Surrogate-model predictions

[ML-estimated r2SCAN+rVV10] tetragonal InGaAs₂(001) [zincblende (100)] with an orthorhombic platinum digermanide (010) overlayer (remark: this method failed a lab check: work of separation): work of separation = 1.4 J/m²
[ML-estimated r2SCAN+rVV10] zinc(0001)–lithium carbonate (001) interface (remark: this method failed a lab check: a work of adhesion's change between two substrates): work of separation = 0.28 J/m²
[ML-estimated r2SCAN+rVV10] monoclinic copper germanium selenide (010) with a monoclinic strontium metaniobate (010) overlayer: work of separation = 0.65 J/m²
[ML-estimated r2SCAN+rVV10] tetragonal lead titanate (100) with an orthorhombic Ag₅SbS₄(010) overlayer: work of separation = 0.58 J/m²
[ML-estimated r2SCAN+rVV10] Pmmn Cu3Sn(100) on P42/mnm MgF2(110) (remark: this method failed a lab check: work of separation): work of separation = 0.39 J/m²
[ML-estimated r2SCAN+rVV10] orthorhombic titanium digermanide (111) with a hexagonal Zr₃Al₃C₅(0001) overlayer: work of separation = 2.01 J/m²
[ML-estimated r2SCAN+rVV10] hexagonal PtSb(101̄0) with a hexagonal SrAg₅(112̄1) overlayer: work of separation = 1.5 J/m²
[ML-estimated r2SCAN+rVV10] cubic CoGa(110) with a B20 PdGa(111) overlayer: work of separation = 2.75 J/m²
[ML-estimated r2SCAN+rVV10] trigonal Mg₃Nb₆O₁₁(0001) with a hexagonal cobalt(101̄1) overlayer (remark: this method failed a lab check: work of separation): work of separation = 1.36 J/m²
[ML-estimated r2SCAN+rVV10] ruthenium aluminide (110)–lithium tantalate (112̄0) interface (remark: this method failed a lab check: a work of adhesion's change between two substrates): work of separation = 1.95 J/m²
[ML-estimated r2SCAN+rVV10] Cmcm MgTi2O5(110) on P4/nmm Ba2OTe(001): work of separation = 0.79 J/m²
[ML-estimated r2SCAN+rVV10] anti-ThCr2Si2-type Gd₂BiO₂(001) with a tetragonal TiGa₃(112) overlayer: work of separation = 2.08 J/m²
[ML-estimated r2SCAN+rVV10] CsCl-type SmRh(100) with a rock-salt terbium monotelluride (100) overlayer: work of separation = 1.96 J/m²
[ML-estimated r2SCAN+rVV10] orthorhombic zirconium pentatelluride (010) with an orthorhombic scandium monosilicide (010) overlayer: work of separation = 1.06 J/m²
[ML-estimated r2SCAN+rVV10] hexagonal indium nitride (112̄0) with a cubic Pd₃Sn(110) overlayer (remark: this method failed a lab check: work of separation): work of separation = 2.09 J/m²
[ML-estimated r2SCAN+rVV10] fcc silver(110) with a fcc palladium(100) overlayer: work of separation = 3.06 J/m²